Properties predicted by machine learning for possibly hypothetical materials:

C6H8N2GeO4S (Cmcm, no. 63) by ML-HSE06 hybrid DFT -> predicted band-gap energy 4.2 eV
La2O2(TeO3) (Aem2, no. 39) by ML-PBE0 -> predicted band-gap energy 5.1 eV
Mg3TaO5 (P21/m, no. 11) by ML-HSE06 hybrid DFT -> predicted band-gap energy 1.4 eV
Ba3MoN3 (P63/m, no. 176) by ML-HSE06 hybrid DFT -> predicted band-gap energy 0.0 eV
CaAsPRu2 (I4/mmm, no. 139) by ML-HSE06 hybrid DFT -> predicted band-gap energy 0.0 eV
FeGeAsTe (R3m, no. 160) by ML-HSE06 hybrid DFT -> predicted band-gap energy 0.2 eV
La6Cu3Ni3Bi8 (I-43d) by ML-DD-r²SCANH with spin-orbit coupling -> predicted band-gap energy 0.4 eV
Na3HgTeI3 (R3m) by ML-HSE06 hybrid DFT -> predicted band-gap energy 2.1 eV
Na3Ca2MoO6 (C2/m, no. 12) by ML-HSE06 hybrid DFT -> predicted band-gap energy 1.9 eV
Li3LuF6 (P1, no. 1) by ML-DD-r²SCANH with spin-orbit coupling -> predicted band-gap energy 11.2 eV
TiHf7O19 (P2, no. 3) by ML-HSE06 hybrid DFT -> predicted band-gap energy 4.2 eV
BaV2SiO8 (P-3, no. 147) by ML-HSE06 hybrid DFT -> predicted band-gap energy 4.8 eV